NaLu2AlSe3S8 [Fdd2]; ML-r²SCAN+rVV10; elastic shear modulus: 16 GPa
AgNa2BS3 [C2/m]; ML-r²SCAN+rVV10; me*: 1.0 mₑ
CuMg2BSe4 [I-42m], Cu vacancy (V_Cu), at the defect's most favorable μ limit; ML-r²SCAN with HSE06 band edges (remark: further charges may be stable); defect formation energy E^f for a mid-gap Fermi level: -0.3 eV
LiBa2PaS5 [Cmc21], In on S's site; ML-DD-RSH-CAM (remark: further charges may be stable); E(1+/0) - E_VBM: 2.3 eV
Hf5Al9In10SiSn2 [P-42m], (001) slab; ML-r2SCAN meta-GGA; vacuum work function: 4.3 eV
Pb(001)–Si-terminated RuSi(111) interface; ML-r²SCAN+rVV10 (remark: this method failed a lab check); work of separation W_sep: 1.5 J/m²
Ba6Y9Bi14O27 [C2/m]; ML-r2SCAN meta-GGA; formation energy from the elements: -2.6 eV atom⁻¹
63.9SiO2·27.2Ta2O5·8.8La2O3 glass; an ML model of a learned potential; density: 4.8 g cm⁻³
CaAcMnSnO6 [P1]; ML-HSE06 hybrid DFT; estimated electronic band gap: 2.3 eV
β-In0.25Ga1.75O3/β-AlIn0.5Ga0.5O3 heterojunction on a (010) β-Al0.25Ga1.75O3 substrate; an ML model of a dielectric-dependent hybrid with spin–orbit coupling (remark: this method failed a lab check); hole barrier from β-In0.25Ga1.75O3 into β-AlIn0.5Ga0.5O3: 0.0 eV
Ti3ZnIn2 [P4/mmm]; ML-r2SCAN meta-GGA; estimated electronic band gap: 0.0 eV
GaAs0.875Sb0.125/In0.1875Ga0.8125As0.3125P0.375Sb0.3125 on InP(001); ML-HSE06 with spin–orbit coupling (remark: this method failed a lab check); hole barrier from GaAs0.875Sb0.125 into In0.1875Ga0.8125As0.3125P0.375Sb0.3125: 0.0 eV
Ru2Si deposited on β-Ga2O3(010); ML-r2SCAN meta-GGA; interface energy E_int: 1.8 J/m²
La3SiGe2Ir2Pt3 [Pmm2]; ML-r2SCAN meta-GGA; elastic shear modulus: 46 GPa
SrMg2Sb2 [P-3m1], Li dopant on a Sr site (Li_Sr); ML-HSE06 hybrid DFT (remark: further charges may be stable); E(0/1-) - E_VBM: 0.0 eV
InZr2TaO8 [P-1]; ML-r²SCANh; static εr: 26
amorphous S60Si12Te28; ML-r²SCAN+D3 (remark: a learned potential made the glass); per-atom formation energy: -0.2 eV atom⁻¹
SrLa2O3S [R3m]; ML-r2SCAN meta-GGA; r2SCAN-calculated ε_inf: 4.4
SrMg4Tl2 [P42/mnm]; ML-r2SCAN meta-GGA; formation energy from the elements: -0.2 eV atom⁻¹
SrAuScS3 [Pnma], F dopant on a S site (F_S); ML-HSE06 hybrid DFT (remark: further charges may be stable); E(0/1-) - E_VBM: 1.2 eV
Ga(SH)S [Pca21], V_S migration, path: the easiest; ML-HSE06 on a learned potential's paths; E_mig: 1.0 eV
1L-ZrNCl contacted by Cu3Au(111); ML-r²SCAN+rVV10; ideal work of separation (unrelaxed): 0.3 J/m²
Zr9B3PdS10 [I-43m]; ML-PBEsol with spin–orbit coupling; intrinsic resistivity at 300 K: 135 micro-ohm cm
KRaTaO4 [I4mm]; ML-HSE06 hybrid DFT; estimated electronic band gap: 3.7 eV